Surrogate-model predictions

β-W(100)/aragonite-type NdBO₃(101) stack by surrogate r2SCAN+rVV10 (remark: this method failed a lab check: work of separation) -> work of separation 1.7 J/m²
hexagonal Cr₂AlC(0001)/trigonal Ag₂BaS₂(0001) stack by surrogate r2SCAN+rVV10 (remark: this method failed a lab check: work of separation) -> work of separation 1.9 J/m²
bcc Na(110)/cubic Nb₃Ge(110) stack by surrogate r2SCAN+rVV10 -> work of separation 1.4 J/m²
P63/mmc Ru(0001) on Pmc21 AlInN2(010) [wurtzite (10-10)] by surrogate r2SCAN+rVV10 (remark: this method failed a lab check: work of separation) -> work of separation 2.7 J/m²
Cmcm CaTi2O4(001) on P6/mmm VB2(10-11) by surrogate r2SCAN+rVV10 -> work of separation 1.9 J/m²
I41/amd WB(112) on Im-3m Ir3Ge7(100) by surrogate r2SCAN+rVV10 -> work of separation 2.7 J/m²
rhombohedral KNdS₂(0001)/orthorhombic Ba₂ZnSb₂(010) stack by surrogate r2SCAN+rVV10 -> work of separation 0.3 J/m²
hcp Er(0001)/tetragonal Pr₂O₂Te(101) stack by surrogate r2SCAN+rVV10 (remark: this method failed a lab check: work of separation) -> work of separation 1.4 J/m²
cubic TaIr₃(111)/CsCl-type YbIn(110) stack by surrogate r2SCAN+rVV10 -> work of separation 3.3 J/m²
cubic FeRh(100)/tetragonal Mn₂Au(110) stack by surrogate r2SCAN+rVV10 -> work of separation 3.2 J/m²
L12 NbRh₃(100)/monoclinic Pt₃Si(110) stack by surrogate r2SCAN+rVV10 -> work of separation 4.8 J/m²
hexagonal Ru₇B₃(10-10)/tetragonal Co₂B(211) stack by surrogate r2SCAN+rVV10 -> work of separation 4.7 J/m²
Pm-3m PrB6(111) on P-4m2 AlGaAs2(100) [zincblende (110)] by surrogate r2SCAN+rVV10 (remark: this method failed a lab check: work of separation) -> work of separation 0.9 J/m²
Ni(111) coating on paratellurite-structured TeO₂(101) by surrogate r2SCAN+rVV10 (remark: this method failed a lab check: a work of adhesion's change between two substrates) -> work of separation 1.4 J/m²
cubic NdSe(100)/δ-UO₃(100) stack by surrogate r2SCAN+rVV10 (remark: this method failed a lab check: work of separation) -> work of separation 2.3 J/m²
AgMg(110) coating on GeO₂(110) (rutile type) by surrogate r2SCAN+rVV10 (remark: this method failed a lab check: a work of adhesion's change between two substrates) -> work of separation 1.6 J/m²
rhombohedral NaErS₂(0001)/wurtz-stannite Cu₂HgSiSe₄(010) stack by surrogate r2SCAN+rVV10 -> work of separation 0.3 J/m²
cubic Fe(110)/fcc Ag(110) stack by surrogate r2SCAN+rVV10 -> work of separation 2.7 J/m²
fcc Cu(100)/cubic RuGe(100) stack by surrogate r2SCAN+rVV10 (remark: this method failed a lab check: work of separation) -> work of separation 3.1 J/m²
C15 ScNi₂(111)/orthorhombic CrB(111) stack by surrogate r2SCAN+rVV10 -> work of separation 4.5 J/m²
cubic CoSi(110)/monoclinic BiSe₂(100) stack by surrogate r2SCAN+rVV10 (remark: this method failed a lab check: work of separation) -> work of separation 1.3 J/m²
C15 ZrW₂(110)/orthorhombic HfSi₂(010) stack by surrogate r2SCAN+rVV10 -> work of separation 4.6 J/m²
Pnma Sr2Si(001) on F-43m GaAs(100) by surrogate r2SCAN+rVV10 -> work of separation 1.4 J/m²
hexagonal Ti(0001)/orthorhombic Nb₂B₃(111) stack by surrogate r2SCAN+rVV10 -> work of separation 4.7 J/m²
Cmce CoGe2(110) on Immm Li2PdO2(001) by surrogate r2SCAN+rVV10 (remark: this method failed a lab check: work of separation) -> work of separation 0.9 J/m²
Pnma Pt2Ge3(100) on I41/amd TbVO4(110) by surrogate r2SCAN+rVV10 (remark: this method failed a lab check: work of separation) -> work of separation 1 J/m²
orthorhombic AuSn₄(010)/monoclinic BiO₂(11-1) stack by surrogate r2SCAN+rVV10 (remark: this method failed a lab check: work of separation) -> work of separation 1.4 J/m²
R-3m LiPb(11-20) on R-3m CdCN2(11-20) by surrogate r2SCAN+rVV10 (remark: this method failed a lab check: work of separation) -> work of separation 1 J/m²
Fm-3m Rh(100) on P-31c Ti6O(0001) by surrogate r2SCAN+rVV10 -> work of separation 6.6 J/m²
P63/mmc Mg(0001) on Fm-3m K2Pt(110) by surrogate r2SCAN+rVV10 (remark: this method failed a lab check: work of separation) -> work of separation 1.1 J/m²
fcc Pt(100)/cubic YPd₃(100) stack by surrogate r2SCAN+rVV10 -> work of separation 4.9 J/m²
monoclinic Ni₃Sn₄(100)/orthorhombic HfSi(001) stack by surrogate r2SCAN+rVV10 -> work of separation 2.8 J/m²